Surrogate-model predictions

With ML-r²SCAN+rVV10, we obtain for P-31m Ta2N(0001) on C2/m Nb6C5(11-1) an ideal work of separation (W_sep) of 4.8 J m⁻².
With ML-r²SCAN+rVV10, we obtain for Fm-3m CoSi2(110) on Cmcm ScSi(010) an ideal work of separation (W_sep) of 2.6 J m⁻².